Q: What does ML-r2SCAN meta-GGA give for Th2Nb3Co9Ir4 (Cmmm)?
A: The ρλ along the worst axis is 36.3 ×10⁻¹⁶ Ω m².